# Output of a DFT surrogate for possibly hypothetical materials

ML-r2SCAN+rVV10 predicts that PuHg12As3F24 in P-31m has an interband contribution to ε2 at 2 eV of 0.61.